La₃Zr₂SiN₃O₆(011) slab (P1)
functional: ML-r2SCAN
surface energy γ: 1.3 J/m²